Compound, Space group, System, Theory, Surface energy [J/m2]
SrY4Au5, #123, (102) surface, ML-DFT-r2SCAN, 0.98
Ba2Ag5Au3, #72, (010) surface, ML-DFT-r2SCAN, 0.67
W8SnBi, #123, (102) surface, ML-r2SCAN+rVV10, 2.32
Ba2Sr2Sb3, #12, (100) surface, ML-DFT-r2SCAN, 0.50